1. Ti3PO in No. 63: ML-r²SCAN ρ(300 K) 60 μΩ-cm
2. FeAg2Na4Cl8 in No. 139, neutral V_Ag defect, under silver-rich conditions: ML-r2SCAN+rVV10 formation enthalpy -0.07 eV
3. (01-12)-oriented Au3Se2 surface in No. 155: ML-r²SCAN γ_surf 0.30 J m⁻²
4. (0001)-oriented Sc2C3N6 surface in No. 167: ML-r²SCAN VBM depth below vacuum 6.76 eV